Provenance: each value below was estimated by a machine-learned model emulating the named method, and none was calculated or measured. Some random noise has been added.

Within ML-estimated r2SCAN, the relaxed work of adhesion for ZrC(110) (rock salt structure) coated with Cu(001), with Cl impurities at 3.8e14 cm⁻² at the boundary (remark: not checked against measurements) comes to about 1.4 J/m².
In the ML-estimated r2SCAN description of substitutional In at the amorphous Ta0.7Ga0.3O2.2/Si(001) interface (remark: an idealized interface; a learned potential made the glass), the solute segregation energy (energy with the dopant at its preferred interface site less that with it in the semiconductor) is about 0.2 eV.
Method: ML-estimated HSE06; property: neutral-pair binding energy; structure: germanium containing one Ag atom in an interstitial position and a single N atom replacing Ge as nearest neighbours; value: about 1.4 eV.
According to ML-estimated HSE06, the defect-defect binding energy for monolayer MoSe2 containing Cl occupying one Se site and Re on the Mo sublattice as nearest neighbours (remark: all defects neutral) equals 1.4 eV.
With exchange and correlation described by ML-estimated HSE06, the defect-pair binding energy (all species neutral, positive for attraction) for monolayer MoSe2 with Zr occupying one Mo site sitting right next to a vacant Mo site is about 1.1 eV.
The value we adopt for the ML-estimated r2SCAN+rVV10 work of adhesion (energy per area to part the interface into relaxed surfaces, leaving the impurity where the energy is lower) of the Rh(111)/corundum-type Al2O3(0001) interface with 1.0e15 B atoms per square centimetre (remark: this method failed a lab check: a work of adhesion's change between two substrates) is 1.73 J/m2.
The value we adopt for the ML-estimated HSE06 sequential binding energy (energy with which the preformed neutral cluster holds one further neutral interstitial) of the complex formed when the Co_i defect joins a monovacancy with two Se substituted in its first shell in Ge is 2.81 eV.
The ML-estimated HSE06 prediction for the binding energy (energy released when two neutral defects form a neutral pair) of a single Ge atom replacing Si and the Sc_Si substitutional defect side by side in Si (Fd-3m) is 0.22 eV.
The predicted minimum segregation energy (interface minus semiconductor interior, at the most favourable site) for the TiIr (relaxed from COD 1523519)/Si(110) interface with a single Na interstitial (remark: an idealized interface), using ML-estimated r2SCAN, is about -1.2 eV.
